Estimated by a model fitted to DFT

surrogate r2SCAN+rVV10 gives the rutile RuO2(110)/antifluorite Mg2Si(110) interface (remark: this method failed a lab check: work of separation) a work of separation per unit area of 2.94 J/m².